# Output of a DFT surrogate

ML-r2SCAN+rVV10 run on RuAl(110) on TaN(10−11) (ε-TaN structure) (remark: this method failed a lab check) finished: interfacial cleavage energy = 3.52 J/m²
ML-r2SCAN+rVV10 run on TiN(001)/LiCl(001) interface (remark: this method failed a lab check) finished: interfacial cleavage energy = 0.32 J/m²
ML-r2SCAN+rVV10 run on Ba(110) on BaO(001) (rock salt structure) (remark: this method failed a lab check) finished: interfacial cleavage energy = 0.51 J/m²
ML-r2SCAN+rVV10 run on W(110)/Sr-terminated SrMoO₃(001) interface (remark: this method failed a lab check) finished: interfacial cleavage energy = 1.46 J/m²